Estimates, from a fitted model

ML-estimated bulk modulus [GPa]:
Y2V6SiO20: 72
CoVH6NO5: 43.7
Nb0.22V0.78: 170
BaH2O5S: 41.5
CrF6Sn [R-3m, no. 166]: 17.1
Al3SF13: 27.1
CaTbTi4N7: 184
PrTaO4: 156